Surrogate-model predictions

{"formula": "MgO", "sg": "Fm-3m", "case": "Ti on Mg's site next to interstitial Mn", "xc": "ML-estimated hybrid DFT (HSE06)", "remark": "shallow levels aren't counted", "(2+/+) CTL below the CBM [eV]": 2.64}
{"formula": "α-Al2O3", "sg": "R-3c", "case": "Mo on Al's site next to interstitial Cu", "xc": "surrogate hybrid DFT (HSE06)", "remark": "shallow levels aren't counted", "(2+/+) CTL below the CBM [eV]": 4.17}
{"formula": "diamond (C)", "case": "substitutional germanium atom paired with nitrogen at an interstitial site", "xc": "ML-hybrid DFT (HSE06)", "remark": "shallow levels aren't counted", "(0/-) CTL below the CBM [eV]": 2.14}
{"formula": "α-quartz SiO2", "case": "carbon-for-oxygen substitution paired with vanadium at an interstitial site", "xc": "ML-estimated hybrid DFT (HSE06)", "remark": "shallow levels aren't counted", "(3+/2+) CTL below the CBM [eV]": 7.39}
{"formula": "diamond cubic Si", "sg": "Fd-3m", "case": "vanadium (V, which isn't a vacancy) on Si's site next to interstitial F", "xc": "surrogate hybrid DFT (HSE06)", "remark": "shallow levels aren't counted", "(0/-) CTL below the CBM [eV]": 0.05}
{"formula": "monoclinic Ga2O3", "case": "boron-for-gallium substitution paired with a nickel-for-gallium substitution", "xc": "ML-estimated hybrid DFT (HSE06)", "remark": "shallow levels aren't counted", "(0/-) CTL below the CBM [eV]": 2.58}
{"formula": "GaN", "case": "beryllium-for-gallium substitution paired with iron at an interstitial site", "xc": "estimated hybrid DFT (HSE06)", "remark": "shallow levels aren't counted", "(2+/+) CTL below the CBM [eV]": 2.83}
{"formula": "fluorite CaF2", "case": "lanthanum-for-calcium substitution paired with a strontium-for-calcium substitution", "xc": "ML-estimated hybrid DFT (HSE06)", "remark": "shallow levels aren't counted", "(+/0) CTL below the CBM [eV]": 0.51}
{"formula": "monoclinic HfO2", "sg": "P21/c", "case": "As on O's site next to interstitial Cu", "xc": "ML-predicted hybrid DFT (HSE06)", "remark": "shallow levels aren't counted", "(3+/+) CTL below the CBM [eV]": 3.8}
{"formula": "ordered Hf0.5Zr0.5O2", "sg": "Pc, #7", "case": "fluorine at an interstitial site paired with potassium at an interstitial site, modeled as an ordered alloy", "xc": "ML-hybrid DFT (HSE06)", "remark": "shallow levels aren't counted", "(0/2-) CTL below the CBM [eV]": 0.16}
{"formula": "2H-WS2", "sg": "P6_3/mmc, #194", "case": "nitrogen-for-sulfur substitution paired with an antimony-for-tungsten substitution", "xc": "surrogate hybrid DFT (HSE06)", "remark": "shallow levels aren't counted", "(-/2-) CTL below the CBM [eV]": 0.7}
{"formula": "A-La2O3", "case": "indium-for-lanthanum substitution paired with a silicon-for-lanthanum substitution", "xc": "ML-hybrid DFT (HSE06)", "remark": "shallow levels aren't counted", "(-/3-) CTL below the CBM [eV]": 0.54}
{"formula": "InGaZnO4", "sg": "P2/m, #10", "case": "aluminum-for-zinc substitution paired with antisite zinc on the gallium sublattice, modeled as an ordered alloy", "xc": "ML-hybrid DFT (HSE06)", "remark": "shallow levels aren't counted", "(+/0) CTL below the CBM [eV]": 2.71}
{"formula": "hafnon (HfSiO4)", "case": "fluorine-for-oxygen substitution paired with a molybdenum-for-hafnium substitution", "xc": "ML-hybrid DFT (HSE06)", "remark": "shallow levels aren't counted", "(3+/2+) CTL below the CBM [eV]": 5.13}
{"formula": "m-ZrO2", "case": "scandium-for-zirconium substitution paired with carbon at an interstitial site", "xc": "ML-estimated hybrid DFT (HSE06)", "remark": "shallow levels aren't counted", "(3+/0) CTL below the CBM [eV]": 2.14}
{"formula": "hexagonal BN", "case": "arsenic-for-boron substitution paired with a copper-for-boron substitution", "xc": "ML-estimated hybrid DFT (HSE06)", "remark": "shallow levels aren't counted", "(2+/+) CTL below the CBM [eV]": 5.48}
{"formula": "2H-MoS2", "case": "arsenic-for-sulfur substitution paired with a sulfur vacancy defect", "xc": "ML-estimated hybrid DFT (HSE06)", "remark": "shallow levels aren't counted", "(+/0) CTL below the CBM [eV]": 1.44}
{"formula": "cubic Sc2O3", "case": "chlorine-for-oxygen substitution paired with copper at an interstitial site", "xc": "surrogate hybrid DFT (HSE06)", "remark": "shallow levels aren't counted", "(4+/3+) CTL below the CBM [eV]": 5.42}
{"formula": "rutile GeO2", "case": "iron-for-germanium substitution paired with a niobium-for-germanium substitution", "xc": "estimated hybrid DFT (HSE06)", "remark": "shallow levels aren't counted", "(2+/+) CTL below the CBM [eV]": 3.41}